ML estimates for known or invented materials (not first-principles results)

When AcAsNiO₅Th₂ in Cm is calculated with ML-DFT (r2SCAN), the Eg (r2SCAN, no SOC) is 0.7 eV.

When MgPt₂Se₁₂Sr₇ in R32 is calculated with ML-DFT (r2SCAN), the Eg (r2SCAN, no SOC) is 1.3 eV.

We ran ML-DFT (r2SCAN) on Li₂NiSTe in Cmc2₁ and found that its Eg (r2SCAN, no SOC) is 0.7 eV.

When Ac₃Ga₅HfS₁₄ in P321 is calculated with ML-DFT (r2SCAN), the Eg (r2SCAN, no SOC) is 2.6 eV.

We ran ML-DFT (r2SCAN) on MgSbS2Br in C2/m and found that its Eg (r2SCAN, no SOC) is 2.1 eV.

When Na3CuI4 in I-42m is calculated with ML-DFT (r2SCAN), the Eg (r2SCAN, no SOC) is 2.9 eV.

When O₁₈PtSr₆Ti₅ in C2/m is calculated with ML-DFT (r2SCAN), the Eg (r2SCAN, no SOC) is 1.7 eV.

We ran ML-DFT (r2SCAN) on BaO₅Ti₂ in C2 and found that its Eg (r2SCAN, no SOC) is 2.4 eV.

We ran ML-DFT (r2SCAN) on CrH₃O₁₂SSe₂ in P6₃ and found that its Eg (r2SCAN, no SOC) is 3.6 eV.

We ran ML-DFT (r2SCAN) on Ba₄Sb₂Te in Pna2₁ and found that its Eg (r2SCAN, no SOC) is 1.3 eV.

When HfF4 in I41/amd is calculated with ML-DFT (r2SCAN), the Eg (r2SCAN, no SOC) is 7.3 eV.

We ran ML-DFT (r2SCAN) on O₂SSr₄Te in Amm2 and found that its Eg (r2SCAN, no SOC) is 2.3 eV.

We ran ML-DFT (r2SCAN) on Rb3IO5 in Immm and found that its Eg (r2SCAN, no SOC) is 2.4 eV.

We ran ML-DFT (r2SCAN) on PaPtS₃Tl in Cmcm and found that its Eg (r2SCAN, no SOC) is 0.7 eV.

We ran ML-DFT (r2SCAN) on AlNbO₄ in P2/c and found that its Eg (r2SCAN, no SOC) is 3.7 eV.

We ran ML-DFT (r2SCAN) on Hf₇O₁₆Ti in P1 and found that its Eg (r2SCAN, no SOC) is 3.4 eV.

When Al₂GeSe₄ in C2/m is calculated with ML-DFT (r2SCAN), the Eg (r2SCAN, no SOC) is 0.8 eV.

When Be₃LiNaO₉SeSi in P1̄ is calculated with ML-DFT (r2SCAN), the Eg (r2SCAN, no SOC) is 3.9 eV.

We ran ML-DFT (r2SCAN) on Cs₂H₅Na₃ in C2/m and found that its Eg (r2SCAN, no SOC) is 3.4 eV.

We ran ML-DFT (r2SCAN) on C28H32NiN2O4Ta2S4 in P-1 and found that its Eg (r2SCAN, no SOC) is 1.8 eV.

We ran ML-DFT (r2SCAN) on AlBi₃Se₆ in Cmc2₁ and found that its Eg (r2SCAN, no SOC) is 1.4 eV.

We ran ML-DFT (r2SCAN) on Mg3ScAl5S8O4 in P-1 and found that its Eg (r2SCAN, no SOC) is 3.2 eV.

When wurtzite-stannite Cu₂MgS₄Sn is calculated with ML-DFT (r2SCAN), the Eg (r2SCAN, no SOC) is 0.6 eV.

When BiCr₂K₃O₆ in P2 is calculated with ML-DFT (r2SCAN), the Eg (r2SCAN, no SOC) is 1.8 eV.

When AgBiNa₂ in Cmcm is calculated with ML-DFT (r2SCAN), the Eg (r2SCAN, no SOC) is 0.7 eV.

We ran ML-DFT (r2SCAN) on Cr₂O₇Zn in P2₁ and found that its Eg (r2SCAN, no SOC) is 2.6 eV.

We ran ML-DFT (r2SCAN) on Sb2Zn2O7 in P-1 and found that its Eg (r2SCAN, no SOC) is 1.7 eV.

When Cs₂O₆P₂Sr in P3 is calculated with ML-DFT (r2SCAN), the Eg (r2SCAN, no SOC) is 5.1 eV.

When GeMgSiSr₃ in P1 is calculated with ML-DFT (r2SCAN), the Eg (r2SCAN, no SOC) is 0.3 eV.

We ran ML-DFT (r2SCAN) on F₂O₂S in Cc and found that its Eg (r2SCAN, no SOC) is 7.1 eV.

We ran ML-DFT (r2SCAN) on Ca₄H₂Nb₂Nd₂O₁₁ in F4̄3m (remark: 4f levels left out) and found that its Eg (r2SCAN, no SOC) is 3.8 eV.

We ran ML-DFT (r2SCAN) on CsK₃O₈Se₂ in P3̄m1 and found that its Eg (r2SCAN, no SOC) is 4.7 eV.